ML-r2SCAN+rVV10 gives Ba2SrZn3F12 in R-3m an estimated band gap of 5.21 eV.
ML-DFT-r2SCAN predicts that Ag2CrZr2S6 in P2/c has an estimated band gap of 0.06 eV.